Estimates for ideal, clean interfaces

estimated r2SCAN+rVV10 gives Ba3SnO(100) [Pm-3m] deposited on KNiF3(100) [Pm-3m] (remark: this method failed a lab check: work of separation) a work of separation of 1.69 J/m².
estimated r2SCAN+rVV10 gives TaN(10-10) [P-6m2] deposited on Li(110) [Im-3m] a work of separation of 2.12 J/m².
estimated r2SCAN+rVV10 gives Fd-3m HfW2(110) on Ibam V6Si5(011) a work of separation of 4.65 J/m².
estimated r2SCAN+rVV10 gives the α-silicon nitride-type Si3N4(10−10)/Al(111) interface (remark: this method failed its lab check) a work of separation of 2.56 J/m².
estimated r2SCAN+rVV10 predicts that CaSnO3(010) [Pnma] deposited on LiF(100) [Fm-3m] has a work of separation of 1.06 J/m².
estimated r2SCAN+rVV10 gives V3Si(110) [Pm-3n] deposited on Fe(110) [Im-3m] a work of separation of 4.8 J/m².
estimated r2SCAN+rVV10 predicts that the AlF3(11−20)/CoAl(110) interface (remark: this method failed a lab check: a work of adhesion's change between two substrates) has a work of separation of 0.46 J/m².
estimated r2SCAN+rVV10 gives HfMo2(111) [Fd-3m] deposited on CaSnF6(01-12) [R-3] (remark: this method failed a lab check: work of separation) a work of separation of 2.49 J/m².